# A fitted model's guesses

La2WO6 (Pmn21), at 300 K by ML-r2SCAN → lattice thermal conductivity κ_l in the absence of isotopic disorder 1.56 W/mK
Ca2N–WSi2N4 monolayer interface by ML-r2SCAN+rVV10 → unrelaxed interfacial cleavage energy 0.77 J m⁻²
P-3m1 CaMg2Sb2(0001) on R-3m RbTbS2(10-14) by ML-r2SCAN+rVV10 with HSE06 band edges (remark: 4f levels left out) → valence band offset (film relative to the substrate) 2.22 eV
Sb(0001)/ZnAl2O4(001) (spinel type) interface by ML-r2SCAN+rVV10 with HSE06 band edges → n-type Schottky barrier height 2.97 eV
InP/AlAs0.25Sb0.75 on InP(110) by ML-HSE06+SOC (remark: this method failed a lab check) → valence band offset (first layer relative to the second layer) -0.74 eV
IrSn2Sr (Immm) by ML-r2SCAN → ΔH_f -0.57 eV per atom
ordered Hf1.5Zr0.5C (C2/m) by ML-r2SCAN → bulk resistivity at room temperature 48 μΩ·cm
Y2Ca3Sb4 (Cc) by ML-r2SCAN → static dielectric constant ε_0 25.0
amorphous 68.3ZrO2·14Al2O3·7.9Nb2O5·9.8MgO by ML-r2SCAN with HSE06's shift (remark: a learned potential made the glass; this method failed a lab check) → predicted Tauc-plot optical bandgap 4.59 eV
Ga2Er (P63/mmc) by ML-r2SCAN → bulk resistivity at room temperature 30.7 μΩ·cm
Ga2Hf2B4O13 (P1) by ML-r2SCAN → effective mass of holes 5.5 m0
VNi3 on AlGaN2(0001) by ML-r2SCAN with HSE06 band edges (remark: this method failed a lab check) → n-type Schottky barrier height 1.64 eV
(10-14)-oriented Y2SiS surface (R-3m) by ML-RPBE → RPBE adsorption energy of N -0.74 eV
Pnma Ni2Si(001) on R-3m Bi2Se3(0001) by ML-r2SCAN+rVV10 with HSE06 band edges (remark: this method failed a lab check) → n-type Schottky barrier height -0.71 eV
BiBa3KO6 (R-3c) by ML-r2SCAN (remark: without LO-TO splitting) → ω_max(Γ) 537 cm-1
FeAl3Mo2 (Pbcn) by ML-r2SCAN → direction-averaged coefficient of linear thermal expansion (CLTE) at 300 K 8.5 ppm/°C